Machine-learning estimates, not calculations

| Crystal | Theory | Interfacial work of separation [J/m2] |
|---|---|---|
| Ba3MgNb2O9 (0001) covered by WSe2 (0001) | surrogate r²SCAN+rVV10 | 0.47 |
| NiAs (10-11) covered by Be (10-10) | surrogate r²SCAN+rVV10 | 2.69 |